A fitted model's guesses for known or invented materials (not calculations)

According to ML-HSE06+SOC, the Al0.0625Ga0.9375As0.5625Sb0.4375–ZnMgSe (75% Zn) heterointerface (substrate: InAs(110)) (remark: this method failed a lab check) has a hole barrier from the first layer into the second of 1.34 eV.
According to ML-r2SCAN+rVV10, the (201) surface of BaCuGe (space group P213) has a surface energy of 0.88 J/m2.
According to ML-DFT (r2SCAN), Ta2In3 (space group R-3m) has a shear modulus of 42.2 GPa.
According to ML-DFT (r2SCAN), a (110)-oriented cubic Sr3AsN surface (space group Pm-3m) has an ionization energy of 1.72 eV.
At the ML-DFT (r2SCAN) level, tetragonal Ti2In3Al3 (space group P4mm) shows a shear modulus of 60 GPa.
According to ML-r2SCAN with HSE06 band edges, ScPd3 on CdZnTe2(001) (remark: this method failed a lab check) has an electron barrier of 0.57 eV.
At the ML-DFT (r2SCAN) level, Sn3Zn on amorphous Al2O3 (remark: a learned potential made the glass) shows a unrelaxed work of separation of 0.49 J/m².
At the ML-hybrid DFT (HSE06) level, a (101)-oriented triclinic MgHgSe2 surface (space group P1) (from the bulk band edges) shows an ionization energy of 6.39 eV.
At the ML-DFT (LDA) level, ScTi2Pd (space group Fm-3m) shows a shear modulus of 36.6 GPa.
At the ML-r2SCAN+rVV10 with HSE06 band edges level, a Pt3Sn(111)/yttrium oxyfluoride (0001) (rhombohedral oxyfluoride structure) stack shows an electron barrier of 3.85 eV.
At the ML-r2SCAN+rVV10 level, monoclinic CsIn2SbS2 (space group Pm) shows a shear modulus of 14.4 GPa.
At the ML-r2SCAN+rVV10 level, C12H14O2S (space group Pca21) (remark: without LO-TO splitting) shows a highest zone-center phonon frequency of 3115 cm-1.